compound, symmetry, case, functional, heat-capacity-weighted anharmonic linewidth (% of frequency)
cubic Mn4P6ON12, I-43m, for T = 300 K, ML-DFT (r2SCAN), 0.72
monoclinic Gd3Y3In2O12, Cc, for T = 300 K, ML-DFT (r2SCAN), 2.87
rhombohedral CaTi(BO3)2, R-3, for T = 300 K, ML-r²SCAN+U, 1.61
cubic ordered ZnTe0.125S0.875, F-43m, for T = 300 K, ML-DFT (r2SCAN), 1.23